These calculated values have been blurred a little, so none is exact

| crystal | case | method | remark | result |
|---|---|---|---|---|
| wurtzite BeO | Ag on interstitial sites with charge +1 | approximate r2SCAN | In r2SCAN a form with the displaced host atom further from the guest, or the host further rearranged, lies up to 0.2 eV below the lowest compact form | energy barrier for diffusion (excluding formation) (within the (0 0 1) plane) 0.8 eV |
| Hf0.5Zr0.5O2 in hafnia's polar orthorhombic form, with Hf and Zr in alternate (001) planes | H at an interstitial site and the Zr monovacancy side by side | approximate HSE06 | the host may rearrange around v_Zr–H_i(+2); a lower state of v_Zr–H_i(+2) may be missing; v_Zr(0) can rearrange into a lower defect; the host may rearrange around v_Zr(0); v_Zr can rearrange into a lower defect | charge-conserving binding energy for v_Zr(0) + H_i(+1) + h⁺ → v_Zr–H_i(+2) 1.42 eV |